# Machine-learning estimates for materials that may not exist

ML-r²SCAN run on LaInO in P4/nmm, (102) slab finished: E_ad of H using r²SCAN = -0.3 eV
ML-BEEF-vdW, on RPBE's structures run on CoSc2VN4 in P21/c, (10-2) slab finished: ΔE_ads of H* (DFT, BEEF-vdW) = -0.3 eV